AlZnInSeS₃ (P1) by ML-DFT (r2SCAN) => ε(0) 8